At the ML-r2SCAN+rVV10 level, a film of Pt(001) on ε-TaN-structured TaN(11−20) (remark: this method failed a lab check) shows a work of separation of 2.9 J m⁻².
At the ML-r2SCAN on a learned potential's paths level, Ca vacancy hopping in trigonal CaO3S (P-3) (ion charge: 3, path: the easiest) shows a diffusion energy barrier of 1.5 eV.
According to ML-r2SCAN with hybrid band edges, Sc0.7La0.3O1.5/GaN (remark: a learned potential made the glass; this method failed a lab check) has an electron tunneling barrier of 1.7 eV.
According to ML-r2SCAN with HSE06 band edges, Ni2Ga3/β-Ga2O3(-201) (remark: this method failed a lab check) has an n-type barrier height of 0.5 eV.
At the ML-r2SCAN meta-GGA level, Ti3PdN (Pm-3m) shows a ΔE_f of -1.1 eV/atom.
According to an ML model of a learned potential, melt-quenched amorphous Bi–Si–Se (32 at.% Bi, 16 at.% Si and 52 at.% Se) has a dens. of 4.7 g/cm³.
According to ML-r2SCAN+rVV10, monolayer SnO supported on Sn(101) has an energy per unit area to separate the interface into unrelaxed slabs of 0.3 J m⁻².
At the ML-r2SCAN meta-GGA level, orthorhombic O2Th (Pbca) shows an average linear thermal expansion coefficient at 300 K of 7 10⁻⁶/K.
According to ML-r2SCAN+rVV10, a neutral vacant As site (Va_As) in tetragonal AsGa2N (I-42d) (As-rich) has a formation energy of 2.9 eV.
According to ML-r2SCAN meta-GGA, monoclinic AlAs4CsSi2 (001) (P2) has a surface energy of 0.3 J m⁻².
According to an ML model of a dielectric-dependent hybrid+SOC, LaGaO3/Sr0.5Pb0.5SnO3 on PbZr0.25Hf0.75O3(001) (remark: this method failed a lab check) has an E_v(first layer) - E_v(second layer) of -0.3 eV.
According to ML-r2SCAN+rVV10 with HSE06 band edges, Pm-3m ScAl3(111) on Pn-3m SiC2N4(111) (remark: this method failed a lab check) has an n-type barrier height of 2.3 eV.